LaHfSc4Sb3Te2 [Immm] | ML-r2SCAN+rVV10 | states at the Fermi level 0.56 per eV per atom
orthorhombic Ti2Mo3Sb3 [Ibam] | ML-r2SCAN meta-GGA | states at the Fermi level 0.56 per eV per atom
ThSc6Ni3ClO2 [Fm-3m] | ML-r2SCAN meta-GGA | states at the Fermi level 0.65 per eV per atom
hexagonal HfRu6As4 [P-6m2] | ML-r2SCAN meta-GGA | states at the Fermi level 0.40 per eV per atom
tetragonal MgIr9Sn2 [P4/mmm] | ML-r2SCAN meta-GGA | states at the Fermi level 0.8 per eV per atom
La4Ga4NiRh [C2/m] | ML-r2SCAN meta-GGA | states at the Fermi level 0.66 per eV per atom
monoclinic Ni3CuSn [C2/c] | ML-r2SCAN meta-GGA | states at the Fermi level 0.59 per eV per atom
orthorhombic Y2Ga3Pt4 [Cmcm] | ML-r2SCAN meta-GGA | states at the Fermi level 0.44 per eV per atom